Rough figures, taken from calculations and perturbed at random

At the approximate HSE06 level, Cd on Ga's site next to Sn on Ga's site in wurtzite GaN shows a neutral-state association energy of 3.12 eV.
At the approximate HSE06 level, Ba on Hf's site next to N on O's site in monoclinic HfO2 (P21/c) (remark: the host may rearrange around Ba_Hf–N_O(+3); the host may rearrange around Ba_Hf(0); the host may rearrange around N_O(+3)) shows a binding energy of the +3 complex of 3.22 eV.
According to approximate HSE06, the Na interstitial with C at a site normally held by Si as its nearest neighbour in diamond cubic Si (Fd-3m) has a binding energy when E_F lies at the valence band's top of -0.45 eV.
At the approximate HSE06 level, N replacing an O atom paired with a Zn_In substitution in bixbyite In2O3 (Ia-3) shows a pair binding energy at total charge +2 of 2.35 eV.
At the approximate HSE06 level, Be occupying one Ga site in the first coordination shell of Si substituting for Ga in β-Ga2O3 shows an energy released by the reaction Be_Ga(-1) + Si_Ga(+1) → Be_Ga–Si_Ga(0) of 0.19 eV.
According to approximate HSE06, F on O's site next to Hf on Al's site in θ-Al2O3 has a binding energy (positive if they attract) (F_O(+1) + Hf_Al(-1) → F_O–Hf_Al(0)) of 0.71 eV.
According to approximate HSE06, the Ca-on-Zr substitution directly beside Ti substituting for Zr in m-ZrO2 has a binding energy for Ca_Zr(-2) + Ti_Zr(-1) → Ca_Zr–Ti_Zr(-3) of -0.37 eV.
At the approximate HSE06 level, Zr substituting for Si beside a Zr atom occupying a Si site in α-quartz SiO2 shows a binding energy (positive if they attract) (Zr_Si(-1) + Zr_Si(0) → Zr_Si–Zr_Si(-1)) of 0.39 eV.
At the approximate HSE06 level, Hf on Y's site next to Zr on Y's site in cubic Y2O3 (Ia-3) shows a fixed-charge binding energy for Hf_Y(+1) + Zr_Y(+1) → Hf_Y–Zr_Y(+2) of -0.37 eV.
According to approximate HSE06, B in place of one Si atom paired with Hf substituting for Si in β-Si3N4 (P63/m) has a reaction energy gain for B_Si(-1) + Hf_Si(0) → B_Si–Hf_Si(-1) of 0.38 eV.
According to approximate HSE06, C at an O site paired with W substituting for Hf in HfZrO4 (Pc) (an ordered alloy) (remark: the host may rearrange around C_O–W_Hf(+6); C_O–W_Hf(+6) may not be converged; the host may rearrange around C_O(+4)) has a stabilization energy of the pair in C_O(+4) + W_Hf(+2) → C_O–W_Hf(+6) of 1.07 eV.
According to approximate HSE06, oxygen on the phosphorus site next to a tellurium atom occupying a phosphorus site in zinc-blende GaP (F-43m) (remark: the host may rearrange around O_P–Te_P(0)) has a binding energy associated with O_P(-1) + Te_P(+1) → O_P–Te_P(0) of 0.88 eV.
According to approximate HSE06, Hf on Al's site next to O on N's site in wurtzite AlN has a reaction energy gain for Hf_Al(-1) + O_N(-1) → Hf_Al–O_N(-2) of 2.15 eV.